Learned estimates of DFT results for possibly hypothetical materials (not calculations):

At the ML-DFT (r2SCAN) level, La₂Pt₃AgGe₄ in P4̄m2 shows a smallest intraband plasma frequency of 3.35 eV. At the ML-DFT (r2SCAN) level, Ta₅Ti₄In₂FeNi₃ in C2/m shows a smallest intraband plasma frequency of 1.65 eV.